Surrogate-model predictions for real and hypothetical materials (not simulated directly)

compound  symmetry  case  method  remark  result
SnO2  No. 136  Al(Sn) defect  ML-PBE0  further charges may be stable  (+1/0) charge transition level above the VBM 0.82 eV
Mg (0001) on a VSi-ended A15-type V3Si (001) substrate  -  -  ML-r²SCAN+rVV10  this method failed a lab check  work of separation W_sep 2.29 J m⁻²
Co3NiSi4 (10-1)  No. 6  -  an ML model of the study of adsorption in HSE06+D4 (starting from r²SCAN's structures)  -  HSE06-D4 Ead of O -0.65 eV
Nb (110) [Im-3m]/AgIn5Se8 (001) [P-42m] stack  -  -  ML-r²SCAN+rVV10 with HSE06 band edges  this method failed a lab check  electron Schottky barrier 0.66 eV
La0.5Y0.5Sc0.25In0.75O3/La0.5Bi0.5In0.5Y0.5O3 on Ba0.5Ca0.5ZrO3(001)  -  -  an ML model of a dielectric-dependent hybrid + SOC  this method failed a lab check  CBO (La0.5Bi0.5In0.5Y0.5O3 relative to La0.5Y0.5Sc0.25In0.75O3) -0.43 eV
La3MgGaSe7  P63  Se vacancy  ML-r²SCAN+rVV10 with HSE06 band edges  further charges may be stable  (0/−1) charge transition level above the VBM 2.37 eV
V4TcRu  Cmmm  -  ML-r2SCAN meta-GGA  -  bulk elastic modulus 253 GPa
Ti2SnTe6  No. 87  -  ML-r²SCAN+rVV10  -  bulk elastic modulus 29.6 GPa
GaCl2F  P-1  (001) surface  ML-r2SCAN meta-GGA  -  ionization potential (IP) 8.52 eV
junction between β-(AlxGa1−x)2O3 (x = 0.625) and β-(AlxGa1−x)2O3 (x = 0.375) grown on β-Al1.25In0.25Ga0.5O3(−201)  -  -  an ML model of a dielectric-dependent hybrid + SOC  this method failed a lab check  CBO (β-Al0.75Ga1.25O3 relative to β-Al1.25Ga0.75O3) -0.46 eV
GaSb3O9  P21/c  (11-1) surface, from the bulk band edges  ML-r2SCAN meta-GGA  -  ionization potential (IP) 8.22 eV
amorphous Mg0.8Ba0.2O1 on InAs  -  -  ML-r²SCAN with hybrid band edges  a learned potential made the glass; this method failed a lab check  CBO (Mg0.8Ba0.2O1 relative to InAs) 2.97 eV
PbTiO3 (100) [Pm-3m] on top of SrBiO3 (010) [P2_1/c]  -  -  ML-r²SCAN+rVV10 with HSE06 band edges  -  VBO (PbTiO3 relative to SrBiO3) -0.75 eV
Ti2Ge3Si  No. 51  (Ge_Si + Si_Ge) defect complex, charge: 0  ML-r2SCAN meta-GGA  -  antisite pair formation energy (nearby sites) -0.11 eV
Be5Te3S2  I-4m2  neutral S vacancy, S-rich  ML-r2SCAN meta-GGA  -  E_f 5.17 eV
a-SiO2/a-HfO2 (oxide layer: 75% Tl + 25% Mo)  -  -  ML-r2SCAN meta-GGA  a learned potential made the glass; this method failed a lab check; the HfO2 is largely crystalline  shift in threshold voltage -1.003 V
Al2Te3 (2L)  -  -  ML-r²SCAN+rVV10  this method failed a lab check  ideal work of separation 0.221 J m⁻²
β-Al1.5In0.25Ga0.25O3/β-AlIn0.25Ga0.75O3 on β-Ga2O3(−201)  -  -  an ML model of a dielectric-dependent hybrid + SOC  this method failed a lab check  CBO (β-AlIn0.25Ga0.75O3 relative to β-Al1.5In0.25Ga0.25O3) -0.37 eV
TaWSn3  No. 63  -  ML-r2SCAN meta-GGA  -  bulk elastic modulus 128 GPa
CaAu5/AlN (000-1)  -  -  ML-r2SCAN meta-GGA  -  energy per unit interface area 1.12 J m⁻²
NdO2  C2/m  at 300 K  ML-r2SCAN meta-GGA  -  lattice thermal conductivity without isotope scattering 11.7 W/m-K
Au (100) [Fm-3m]/Bi2Se3 (0001) [R-3m] stack  -  -  ML-r²SCAN+rVV10 with HSE06 band edges  this method failed a lab check  electron Schottky barrier -0.82 eV
BN (110) [F-43m]/SnO2 (110) [P4_2/mnm] stack, lattice match 2  -  -  ML-r²SCAN+rVV10  this method failed a lab check  work of separation W_sep 1.04 J m⁻²
NaLiCa4Sb2O2  No. 139  -  ML-HSE06 hybrid DFT  -  formation energy per atom -1.80 eV per atom